Properties predicted by machine learning for materials that may not exist (not calculations).

ML-r2SCAN predicts that melt-quenched amorphous Si₀.₆₂Mg₀.₃₂Ti₀.₀₆O₁.₃₀₇N₀.₂₄₉ (remark: a learned potential made the glass) has a formation energy per atom of -2.60 eV/atom. ML-r2SCAN predicts that melt-quenched amorphous Si₀.₈₁Sr₀.₁₁Sc₀.₀₈O₁.₃N₀.₃₆₇ (remark: a learned potential made the glass) has a formation energy per atom of -2.56 eV/atom. ML-r2SCAN+D3 gives melt-quenched amorphous Ga₈Ge₂₀Sb₁₈Te₅₄ (remark: a learned potential made the glass) a formation energy per atom of -0.02 eV/atom. ML-r2SCAN gives melt-quenched amorphous 76.5SiO₂-13.6Y₂O₃-9.9La₂O₃ (mol%) (remark: a learned potential made the glass) a formation energy per atom of -3.25 eV/atom. ML-r2SCAN gives melt-quenched amorphous 69SiO₂-31SrO (mol%) (remark: a learned potential made the glass) a formation energy per atom of -3.06 eV/atom. ML-r2SCAN predicts that amorphous Si88Ta7Ti5 oxide (remark: a learned potential made the glass) has a formation energy per atom of -2.94 eV/atom. ML-r2SCAN gives melt-quenched amorphous 67.7SiO₂-26.5SrO-5.8Al₂O₃ (mol%) (remark: a learned potential made the glass) a formation energy per atom of -3.07 eV/atom. ML-r2SCAN gives melt-quenched amorphous Si₀.₉₂La₀.₀₈O₁.₄₅N₀.₃₄ (remark: a learned potential made the glass) a formation energy per atom of -2.55 eV/atom. ML-r2SCAN+D3 gives melt-quenched amorphous Ge₆Sb₁₄Se₈₀ (remark: a learned potential made the glass) a formation energy per atom of -0.03 eV/atom. ML-r2SCAN+D3 gives melt-quenched amorphous Ga₅Si₂₁Se₇₄ (remark: a learned potential made the glass) a formation energy per atom of -0.29 eV/atom. ML-r2SCAN+D3 gives melt-quenched amorphous Si₁₆As₂₆Sb₁₁S₄₇ (remark: a learned potential made the glass) a formation energy per atom of -0.31 eV/atom. ML-r2SCAN predicts that amorphous Si81Ti11La8 oxide (remark: a learned potential made the glass) has a formation energy per atom of -3.01 eV/atom.